Estimated by a model fitted to DFT

- HoRh(100) [Pm-3m]/pentatitanium trisilicide (10-10) [P6_3/mcm]: ML-predicted r²SCAN+rVV10 work of separation (WoS) 4.4 J/m2
- molybdenum(110)/sinoite-type disilicon dinitride oxide (110) stack: ML-predicted r²SCAN+rVV10 (remark: this method failed its lab check) interfacial cleavage energy 2.5 J/m2
- praseodymium hexaboride (111) [Pm-3m]/LaPd3(111) [Pm-3m]: ML-predicted r²SCAN+rVV10 work of separation (WoS) 2.7 J/m2
- CoPt(100) [P4/mmm]/aluminum titanate (011) [Cmcm]: ML-predicted r²SCAN+rVV10 (remark: this method failed a lab check: work of separation) work of separation (WoS) 1 J/m2
- Fd-3m HfW2(110) on R3c BiAlO3(11-20): ML-predicted r²SCAN+rVV10 (remark: this method failed a lab check: work of separation) work of separation (WoS) 4.4 J/m2
- zinc tin antimonide (110) [I-42d]/platinum dioxide (100) [Pnnm]: ML-predicted r²SCAN+rVV10 work of separation (WoS) 2.3 J/m2
- TmIn3(110) [Pm-3m]/molybdenum(110) [Im-3m]: ML-predicted r²SCAN+rVV10 work of separation (WoS) 3.1 J/m2
- palladium(001)/Mo-terminated A15-type trimolybdenum silicide (110) stack: ML-predicted r²SCAN+rVV10 (remark: this method has passed no lab check, and failed one on pairs that react) interfacial cleavage energy 4.7 J/m2
- zirconium carbide (100) [Fm-3m]/zirconium ditelluride (0001) [P-3m1]: ML-predicted r²SCAN+rVV10 work of separation (WoS) 0.7 J/m2
- Ti5Al2C3(0001) [R-3m]/lead iodide (0001) [P6_3mc]: ML-predicted r²SCAN+rVV10 (remark: this method failed a lab check: work of separation) work of separation (WoS) 1.5 J/m2
- Nb5N6(0001) [P6_3/mcm]/PtIn2(111) [Fm-3m]: ML-predicted r²SCAN+rVV10 work of separation (WoS) 2 J/m2
- bismuth germanate (100) [I-43d]/magnesium indium sulfide (100) [Fd-3m]: ML-predicted r²SCAN+rVV10 work of separation (WoS) 0.8 J/m2
- Pm-3m SrHg(100) on P63/m Si3N4(10-10): ML-predicted r²SCAN+rVV10 (remark: this method failed a lab check: work of separation) work of separation (WoS) 2.5 J/m2
- FeAl6(001) [Cmcm]/ZrRu(110) [Pm-3m]: ML-predicted r²SCAN+rVV10 work of separation (WoS) 3.5 J/m2
- tin dioxide (100) [P4_2/mnm]/lithium zinc nitride (100) [F-43m]: ML-predicted r²SCAN+rVV10 work of separation (WoS) 1.1 J/m2
- Fm-3m HfB12(100) on 4H SiC(11-20): ML-predicted r²SCAN+rVV10 (remark: this method failed a lab check: work of separation) work of separation (WoS) 3.9 J/m2
- molybdenum monocarbide (10-10) [P-6m2]/lithium telluride (110) [Fm-3m]: ML-predicted r²SCAN+rVV10 (remark: this method failed a lab check: work of separation) work of separation (WoS) 0.9 J/m2
- magnesium fluoride (110) [P4_2/mnm]/sodium lutetium sulfide (0001) [R-3m]: ML-predicted r²SCAN+rVV10 work of separation (WoS) 0.5 J/m2
- P6422 TaSi2(10-10) on Immm Ti3B4(001): ML-predicted r²SCAN+rVV10 work of separation (WoS) 3.7 J/m2
- molybdenum diselenide (0001) [P6_3/mmc]/RbNdSe2(0001) [R-3m]: ML-predicted r²SCAN+rVV10 work of separation (WoS) 0.3 J/m2
- zirconium(10-10) [P6_3/mmc]/KErTe2(10-11) [R-3m]: ML-predicted r²SCAN+rVV10 (remark: this method failed a lab check: work of separation) work of separation (WoS) 1.2 J/m2
- titanium aluminide (101) [P4/mmm]/lanthanum gallate (110) [Pnma]: ML-predicted r²SCAN+rVV10 (remark: this method failed a lab check: work of separation) work of separation (WoS) 2 J/m2
- vanadium(111) [Im-3m]/dicobalt silicide (101) [Pnma]: ML-predicted r²SCAN+rVV10 work of separation (WoS) 5.3 J/m2
- Pt3Ge(112) [I4/mcm]/TbMg(110) [Pm-3m]: ML-predicted r²SCAN+rVV10 work of separation (WoS) 4 J/m2